## triclinic C₁₆H₂₄Ru₂NiO₁₄S₂ [P1̄, #2]
ML-r2SCAN+rVV10 results
saturation magnetisation μ_0M_s: 0.039 T

## monoclinic KMnMoO₄F [C2/c, #15]
ML-HSE06 results
saturation magnetisation μ_0M_s: 0.000 T